Output of a DFT surrogate for real and hypothetical materials (not calculations):

| Formula | Functional | Hole barrier from PbZrO3 into Ba2In2O5 [eV] |
|---|---|---|
| Pbam PbZrO3 (100)/Ima2 Ba2In2O5 (100) heterostructure | ML-r2SCAN+rVV10 with HSE06 band edges | -0.27 |